Formula	Symmetry	Case	Method	Remark	Result
hexagonal InN (10-10) covered by hexagonal TiB2 (0001)	-	-	ML-r2SCAN+rVV10 with HSE06 band edges	this method failed a lab check	ΦBn -0.82 eV
amorphous Se96In4 oxide	-	-	ML-r2SCAN+rVV10	a learned potential made the glass	mass density 4.21 g/cc
ω-Hf	-	dilute Mg impurity	ML-r2SCAN	-	E_sol relative to the pure solute element 0.43 eV
amorphous Ta0.8Ti0.2O2.4/4H-SiC gate stack	-	-	ML-r2SCAN with hybrid band edges	a learned potential made the glass; this method failed a lab check	conduction-edge offset (insulator relative to the semiconductor) 0.19 eV
Fm-3m KF(100) on P63mc BeO(11-20)	-	-	ML-r2SCAN+rVV10 with HSE06 band edges	-	hole barrier from the film into the substrate -1.94 eV
TcSi3 gate on amorphous ZrO2	-	-	ML-r2SCAN	a learned potential made the glass; this method failed a lab check	metal gate effective work function 3.91 eV
orthorhombic Y3PSe6	Cmc2_1	-	ML-r2SCAN+rVV10	-	conduction-band effective mass 1.06 mₑ
amorphous B0.8Ta0.2O1.7/MoSe2 monolayer gate stack	-	-	ML-r2SCAN with hybrid band edges	a learned potential made the glass; this method failed a lab check	conduction-edge offset (insulator relative to the semiconductor) 1.50 eV
triclinic ZnBe4(CN2)5	P1	-	ML-r2SCAN	-	estimated electronic band gap 2.92 eV
orthorhombic MgZn2MoN4	Pmn2_1	calculated at 300 K	ML-r2SCAN	-	isotopically pure lattice thermal conductivity 30.3 W/m-K
cubic Sr6ZrO8	Fm-3m	N_O defect	ML-HSE06	further charges may be stable	(0/-1) defect level above the top of the valence band 2.45 eV
Hf (0001)/LiF (001)	-	-	ML-r2SCAN+rVV10 with HSE06 band edges	-	ΦBn 4.86 eV
InP/In0.0625Al0.375Ga0.5625As0.1875P0.8125 interface, strained to GaAs (001)	-	-	ML-HSE06+SOC	this method failed a lab check	hole barrier from the first layer into the second layer 0.16 eV
orthorhombic MnZn2P6	Cmc2_1	N_P defect, under the most favorable growth conditions for the defect	ML-r2SCAN with HSE06 band edges	further charges may be stable	defect formation enthalpy with the Fermi energy at midgap 1.83 eV
a-S61As28Ga11	-	-	an ML model of a learned potential	-	mass density 3.07 g/cc
a-Al2O3-Na2O-SiO2 (molar ratio 31:27.8:41.3)	-	-	ML-r2SCAN with HSE06's shift	a learned potential made the glass; this method failed a lab check	estimated E_Tauc 5.48 eV
InGaAs (In fraction 0.75)/GaAsSb (Sb fraction 0.1875) interface, strained to InP (001)	-	-	ML-HSE06+SOC	this method failed a lab check	electron barrier from the first layer into the second layer 0.34 eV
aragonite-type LaBO3 (101)/half-Heusler LiZnN (110)	-	-	ML-r2SCAN+rVV10 with HSE06 band edges	-	hole barrier from the film into the substrate -3.14 eV
RuO2 (110) contact to SnSe monolayer	-	-	ML-r2SCAN+rVV10	-	unrelaxed work of separation W_sep 1.81 J/m^2
monoclinic Ni5Ta2O2	C2/m	-	ML-r2SCAN+rVV10	-	shear modulus 70 GPa
hexagonal Sr5Os3O15Cl	P6_3cm	-	ML-r2SCAN	-	hole effective mass mp* 34 mₑ
cuprite Cu2O (111) covered by hexagonal MoN (10-10)	-	-	ML-r2SCAN+rVV10 with HSE06 band edges	this method failed a lab check	ΦBn 0.78 eV
Zr5Ge3 on AlGaN2(000-1)	-	-	ML-r2SCAN with HSE06 band edges	this method failed a lab check	ΦBn 1.91 eV
tetragonal BaZrN2 (001)/hexagonal BaAgSb (0001)	-	-	ML-r2SCAN+rVV10 with HSE06 band edges	-	hole barrier from the film into the substrate -1.44 eV
monoclinic AlBS3	Cc	-	ML-r2SCAN+rVV10	-	hole effective mass mp* 1.34 mₑ
triclinic Ca8SbSi3O16	P-1	-	ML-r2SCAN+U	-	compression modulus 100 GPa
orthorhombic Bi2SiO5	Pnma	-	ML-r2SCAN	-	static k value 33.7
PdAg6	R-3m	(01-18) surface	ML-r2SCAN	-	surface energy γ 1.04 J/m^2
PuBr3-type DyCl3 (010) covered by cubic RuAl (110), fit 2	-	-	ML-r2SCAN+rVV10 with HSE06 band edges	this method failed a lab check; 4f levels left out	ΦBn 0.48 eV
β-Ba2TiO4	-	Cl_O defect	ML-r2SCAN with HSE06 band edges	further charges may be stable	(0/-1) defect level above the top of the valence band 5.08 eV
Mg2PdAu2	C2/m	Mg and Au on each other's sites, charge: 0	ML-r2SCAN	-	total energy change on exchanging the positions of two nearby atoms 0.76 eV
MgO2	P42/mnm	-	ML-r2SCAN	-	average linear thermal expansion coefficient at 300 K 8.1 10⁻⁶/K